Rough figures, taken from calculations and perturbed at random.

Approximate r²SCAN+rVV10 predicts the work of separation for a film of Ti₂AlC(0001) (P6₃/mmc) on TiAl(110) (P4/mmm) to be 3.5 J/m².
This section concerns β-YF3-type YF₃(111) covered by Pb(111) (remark: this method failed a lab check: a work of adhesion's change between two substrates), whose work of separation in approximate r²SCAN+rVV10 is about 0.3 J/m².
Approximate r²SCAN+rVV10 | a film of GeS(001) (Pnma) on CdZnTe₂(100) (P-4m2) [zincblende (110)] | work of separation | 0.1 J/m²
Q: What is the approximate r²SCAN+rVV10 work of separation for a film of CdSe(110) (F-43m) on Lu₂SiO₅(10-1) (C2/c)? A: about 0.15 J/m².
The approximate r²SCAN+rVV10 number for the work of separation of a film of PbTiO₃(100) (P4mm) on SrO(100) (Fm-3m) is about 1.16 J/m².
The approximate r²SCAN+rVV10 work of separation for a film of Pt₂Ge₃(100) (Pnma) on Sc₂O₂S(0001) (P6₃/mmc) (remark: this method failed a lab check: work of separation) is 1.1 J/m².
With approximate r²SCAN+rVV10, the work of separation for a film of ZnSiN₂(010) (Pna2₁) on BeSe(100) (F-43m) is 2.30 J/m².
Density functional theory with approximate r²SCAN+rVV10 puts the work of separation for a film of Sr₃P₄(110) (Fdd2) on Ge(100) (Fd-3m) at about 1.4 J/m².
With the approximate r²SCAN+rVV10 functional, the work of separation for SiO₂(0001) (quartz type) covered by Fe(110) (remark: this method failed a lab check: a work of adhesion's change between two substrates) works out to 0.1 J/m².
Method: approximate r²SCAN+rVV10; property: work of separation; structure: Pd(111) on Al2O3(0001) (corundum structure) (remark: this method failed a lab check: a work of adhesion's change between two substrates); value: 0.45 J/m².
Approximate r²SCAN+rVV10 | Pt3Sn(111) on ZnO(10−10) (wurtzite structure) (remark: this method failed a lab check: a work of adhesion's change between two substrates) | work of separation | about 1.7 J/m²
Applied to a film of CdAs₂O₆(10-10) (P-31m) on SrIn₂P₂(0001) (P6₃/mmc), approximate r²SCAN+rVV10 gives the work of separation as about 2.0 J/m².
For a system consisting of Mo(110) on LiTaO3(10−10) (lithium niobate structure) (remark: this method failed a lab check: a work of adhesion's change between two substrates), the approximate r²SCAN+rVV10 work of separation is 1.90 J/m².
Result for a film of Ba₂PdF₆(100) (Cmce) on CdZnTe₂(001) (P-4m2) [zincblende (100)], approximate r²SCAN+rVV10 level, work of separation: about 0.8 J/m².
For a film of Co₂MnGa(110) (Fm-3m) on Fe(110) (Im-3m), approximate r²SCAN+rVV10 gives the work of separation as 5.09 J/m².
